Neural-network predictions for real and hypothetical materials (not simulated directly)

We ran an ML model of a learned potential on a-SiTaAlON (30.2 at.% Si, 4 at.% Ta, 2.6 at.% Al, 41.1 at.% O and 22.1 at.% N) and found that its ρ_mass is 3.30 g cm⁻³.

When amorphous As45Si14Se19Te22 is calculated with an ML model of a learned potential, the ρ_mass is 4.31 g cm⁻³.

We ran an ML model of a learned potential on amorphous silicon lanthanum tantalum oxide (La/(Si+La+Ta) = 0.41, Ta/(Si+La+Ta) = 0.08) and found that its ρ_mass is 4.58 g cm⁻³.

We ran an ML model of a learned potential on amorphous Sb10Te48Se42 and found that its ρ_mass is 5.30 g cm⁻³.

We ran an ML model of a learned potential on amorphous silicon strontium tantalum oxide (Sr/(Si+Sr+Ta) = 0.22, Ta/(Si+Sr+Ta) = 0.06) and found that its ρ_mass is 3.10 g cm⁻³.

When a-SiTaON (23.5 at.% Si, 10.6 at.% Ta, 50.7 at.% O and 15.2 at.% N) is calculated with an ML model of a learned potential, the ρ_mass is 4.08 g cm⁻³.

We ran an ML model of a learned potential on amorphous Se77Sr15Mg8 oxide and found that its ρ_mass is 3.76 g cm⁻³.

When amorphous Se61Y29Ti10 oxide is calculated with an ML model of a learned potential, the ρ_mass is 4.05 g cm⁻³.

When a-Te-Si (47 at.% Si, balance Te) is calculated with an ML model of a learned potential, the ρ_mass is 4.08 g cm⁻³.

We ran an ML model of a learned potential on amorphous S62La24Al14 oxynitride with 24% N and found that its ρ_mass is 3.96 g cm⁻³.

We ran an ML model of a learned potential on a-SiTaLaON (20.8 at.% Si, 10.6 at.% Ta, 3.9 at.% La, 46.6 at.% O and 18.1 at.% N) and found that its ρ_mass is 4.73 g cm⁻³.

We ran an ML model of a learned potential on amorphous Si74Ti14Al12 oxide and found that its ρ_mass is 2.31 g cm⁻³.